Machine-learning estimates for possibly hypothetical materials (not first-principles results):

HoMnFe₄ intermetallic [Immm]; ML-r²SCAN; room-temperature resistivity: 30.6 μΩ cm
indium bismuth selenide (In₅BiSe) [P1̄]; ML-r²SCAN; room-temperature resistivity: 50 μΩ cm
Rh₅Pt₂CuCr₂Er₃ [P4₂/mcm]; ML-r²SCAN; room-temperature resistivity: 33.7 μΩ cm
Ba8V4CuNi8Ru2 [C2/m]; ML-r²SCAN; room-temperature resistivity: 118 μΩ cm
holmium niobium boride (HoNbB₄) [P6/mmm]; ML-r²SCAN; room-temperature resistivity: 8.3 μΩ cm
Sn₂Se₃ (tin sesquiselenide) [P3̄m1]; ML-PBEsol; room-temperature resistivity: 80 μΩ cm
MnZn [Cmc21]; ML-PBEsol; room-temperature resistivity: 49 μΩ cm
yttrium aluminum cobalt germanide (Y₇Al₃Co₇Ge₄) [P6̄2m]; ML-r²SCAN; room-temperature resistivity: 114 μΩ cm
Mn₇Pt intermetallic [Amm2]; ML-PBEsol; room-temperature resistivity: 57 μΩ cm
SrLaZr₈Zn₁₀ intermetallic [P3]; ML-r²SCAN; room-temperature resistivity: 98 μΩ cm
tantalum selenide (Ta₂Se₃) [C2/m]; ML-PBEsol + spin-orbit coupling; room-temperature resistivity: 176 μΩ cm
Y₅GeTe₄ [Cmmm]; ML-r²SCAN; room-temperature resistivity: 34.9 μΩ cm
Ta₄V₉ intermetallic [P4₁32]; ML-r²SCAN; room-temperature resistivity: 150 μΩ cm
La₃Sm₂Ni₆W₄ intermetallic [P422]; ML-r²SCAN; room-temperature resistivity: 99 μΩ cm
Rh₃Pb intermetallic [I4/mmm]; ML-r²SCAN; room-temperature resistivity: 38.6 μΩ cm
Fe₁₅Pd intermetallic [Pm3̄m]; ML-PBEsol; room-temperature resistivity: 9.4 μΩ cm
SrTbIn10Ni2 [P42/mmc]; ML-r²SCAN; room-temperature resistivity: 21.7 μΩ cm
AlMg intermetallic [Pm3̄m]; ML-r²SCAN; room-temperature resistivity: 4.26 μΩ cm
yttrium titanium silicide (YTiSi₂) [Pnma]; ML-PBEsol + spin-orbit coupling; room-temperature resistivity: 50 μΩ cm
scandium nickel gold oxide (Sc₁₆Ni₆Au₆O₃) [C2/m]; ML-r²SCAN; room-temperature resistivity: 107 μΩ cm
CuSiPt₃Se₂ [P4/mmm]; ML-PBEsol + spin-orbit coupling; room-temperature resistivity: 31.4 μΩ cm
strontium scandium zirconium nitride (SrScZr₂N₄) [R3̄m]; ML-r²SCAN; room-temperature resistivity: 27.4 μΩ cm
Sc₂FeSn₂ intermetallic [C2/m]; ML-r²SCAN; room-temperature resistivity: 113 μΩ cm
titanium sulfide (Ti₃S₄) [P6₃/m]; ML-r²SCAN; room-temperature resistivity: 68 μΩ cm
tantalum niobium antimonide (Ta₃Nb₃Sb) [R3m]; ML-r²SCAN; room-temperature resistivity: 88 μΩ cm
palladium germanide (Pd₃Ge) [Pnma]; ML-r²SCAN; room-temperature resistivity: 25.7 μΩ cm
Rh₁₂Pd₄Cu₄In₃Ca [P4/mmm]; ML-PBEsol; room-temperature resistivity: 21.1 μΩ cm
platinum tantalum nitride (PtTaN₂) [P6₃/mmc]; ML-r²SCAN; room-temperature resistivity: 30.7 μΩ cm
Hf₂HgBi intermetallic [P4/nmm]; ML-PBEsol + spin-orbit coupling; room-temperature resistivity: 42.0 μΩ cm
TbZrMn [Pnma]; ML-r²SCAN; room-temperature resistivity: 133 μΩ cm
ReCo₁₄AlTa₂Sc₄ [R3̄m]; ML-r²SCAN; room-temperature resistivity: 84 μΩ cm
Al₃SiB [Pmmn]; ML-r²SCAN; room-temperature resistivity: 12.3 μΩ cm